Estimates, from a fitted model

Columns: ML-estimated Hill shear modulus [GPa]; ML-estimated formation enthalpy [eV/atom]; ML-estimated volume per atom V₀ [Å³]; ML-estimated θ_D [K]
Hf0.9Dy0.1 = 49.2, -0.07, 23.1, 227
HgMg4BN4 = 39.4, -0.79, 13.49, 395
Mg2GaMn = 36.2, -0.11, 17.48, 359
rhombohedral Gd0.3Y0.7Ni3 (No. 166) = 59, -0.38, 14.55, 341
GeO = 32.5, -1.41, 15.04, 380
TbMnCr = 37.5, -0.04, 18.27, 277
LaSb5BrO11 = 40.5, -1.92, 15.51, 323
Cs2CaMnF6 = 30.0, -3.40, 17.42, 322
NbCr0.8P0.2O4 = 84, -2.67, 11.70, 571
Sn4Rh3 (C2/m) = 56, -0.50, 18.81, 278
GaCe2S9 = 22.1, -1.32, 22.8, 269
Ba0.92Sn1.92Ni4Sb10.08 = 42.2, -0.31, 23.6, 253
Mg6Sr2Ge7O22 = 55, -2.57, 12.02, 510
tetragonal MnCl4 (No. 88) = 7.4, -0.96, 24.9, 185
Sc0.8Mg0.2Cd3 = 30.3, -0.25, 21.3, 231
PdBa4O6 = 39.2, -2.38, 17.26, 298
TaSr4BO8 = 47.3, -3.22, 14.44, 375
BeEu2O4 = 67, -3.30, 12.32, 421
CaNaF3 = 31.9, -3.72, 13.81, 465
cubic VNbCe (No. 229) = 22.2, 0.00, 21.3, 176
AlRu0.9Pd0.1 = 104, -0.68, 13.51, 479
In7CrHf4 = 49.4, -0.25, 21.2, 227
Ga2Mg3Si3O12 = 85, -2.97, 9.68, 696
cubic Ti0.9Pd0.1C (No. 225) = 173, -0.89, 10.35, 861